Estimated by a model fitted to DFT

With ML-predicted HSE06 hybrid DFT, we obtain for C on O's site next to interstitial O in HfSiO4 in I41/amd a binding energy for Fermi level at the valence band maximum (energy cost of separating the pair) of -0.06 eV.
Calculations on the Co–Fe complex (Co$_\text{i}$–Fe$_\text{Al}$) in alpha-aluminum(III) oxide with ML-HSE06 hybrid DFT yield a binding energy for Fermi level in the middle of the gap (energy cost of separating the pair) of 0.98 eV.
With ML-estimated HSE06 hybrid DFT, we obtain for the Sr–C complex (Sr$_\text{Si}$–C$_\text{Si}$) in zinc-blende SiGe (atomically ordered alloy) a binding energy for Fermi level in the middle of the gap (energy cost of separating the pair) of 0.69 eV.
With surrogate HSE06 hybrid DFT, we obtain for the Ti–Sc complex (Ti$_\text{Zr}$–Sc$_\text{Zr}$) in HfZrO$_4$ (hafnium zirconate) in #7 (atomically ordered alloy) (remark: shallow levels aren't counted) a charge-state transition level (-2/-3) referenced to the VBM of 5.3 eV.
Calculations on Y on Be's site next to interstitial H in wurtzite BeO in P63mc with estimated HSE06 hybrid DFT yield a binding energy for Fermi level at the valence band maximum (energy cost of separating the pair) of -0.43 eV.
With estimated HSE06 hybrid DFT, we obtain for the Re–B complex (Re$_\text{Hf}$–B$_\text{Hf}$) in m-hafnium(IV) oxide a binding energy for B$_\text{Hf}^{-2}$ + Re$_\text{Hf}^{-2}$ ⇌ (B$_\text{Hf}$–Re$_\text{Hf}$)$^{-4}$ (energy cost of separating the pair) of -0.08 eV.
With ML-HSE06 hybrid DFT, we obtain for the O–Li complex (O$_\text{i}$–Li$_\text{Ga}$) in GaN (gallium mononitride) (remark: shallow levels aren't counted) a charge-state transition level (+2/+1) under the CBM of 3.18 eV.
Calculations on Mn on Ti's site next to interstitial Co in rutile TiO2 in P42/mnm with ML-predicted HSE06 hybrid DFT (remark: shallow levels aren't counted) yield a charge-state transition level (+2/+1) referenced to the VBM of 1.57 eV.
Calculations on interstitial Mn (Mn$_\text{i}$) diffusion in AlN (aluminium nitride) (q = 0) with surrogate r2SCAN meta-GGA yield a migration barrier of 1.23 eV.
With ML-estimated HSE06 hybrid DFT, we obtain for the Cu–Zn complex (Cu$_\text{i}$–Zn$_\text{Si}$) in α-quartz silicon(IV) oxide a binding energy for neutral defects (energy cost of separating the pair) of 7.43 eV.
With estimated HSE06 hybrid DFT, we obtain for the Ge–Ca complex (Ge$_\text{Mg}$–Ca$_\text{Mg}$) in MgO (magnesium monoxide) (remark: shallow levels aren't counted) a charge-state transition level (+2/0) referenced to the VBM of 4.24 eV.
With surrogate HSE06 hybrid DFT, we obtain for the Zn–Cu complex (Zn$_\text{i}$–Cu$_\text{i}$) in ZnO (zinc monoxide) a binding energy for neutral defects (energy cost of separating the pair) of -0.19 eV.
With ML-r2SCAN meta-GGA, we obtain for interstitial Sn (Sn$_\text{i}$) diffusion in AlAs (aluminium arsenide) (q = +2) a migration barrier of 1.36 eV.
With surrogate HSE06 hybrid DFT, we obtain for interstitial P (P$_\text{i}$) diffusion in SiC (carborundum) in #186 (4H, q = 0) a migration barrier of 1.56 eV.
Calculations on the Cu–F complex (Cu$_\text{i}$–F$_\text{Si}$) in Si (elemental silicon) with surrogate HSE06 hybrid DFT (remark: shallow levels aren't counted) yield a charge-state transition level (0/-1) under the CBM of 0.12 eV.
With estimated HSE06 hybrid DFT, we obtain for the Na–As complex (Na$_\text{Ge}$–As$_\text{Ge}$) in rutile germanium(IV) oxide a binding energy for As$_\text{Ge}^{+1}$ + Na$_\text{Ge}^{-1}$ ⇌ (As$_\text{Ge}$–Na$_\text{Ge}$)$^{0}$ (energy cost of separating the pair) of 0.91 eV.